Machine-learning estimates for possibly hypothetical materials.

formula, symmetry, functional, shear modulus of elasticity [GPa]
Fe₆SnGe, P4/mmm, ML-DFT (r2SCAN), 55
Si₅O₆, R3̄, ML-r2SCAN+U, 43
Y2InGa, P4/mmm, ML-DFT (r2SCAN), 29
BaLaPbAuSe5, P-421c, ML-r2SCAN+rVV10, 23